Machine-learning estimates, not calculations

| Formula | Symmetry | System | Functional | Result |
|---|---|---|---|---|
| zinc-blende gallium antimonide | No. 216 | Ga-site Cd complexed with Sb-site Br | estimated HSE06 | complex binding energy (positive means attraction) for n-type limit, E_F = E_c 0.46 eV |
| cubic diamond (carbon) | - | interstitial Mn complexed with interstitial Mn | ML-HSE06 | complex binding energy (positive means attraction) for Mn_i^• + Mn_i^•• -> (Mn_i–Mn_i)^••• -0.25 eV |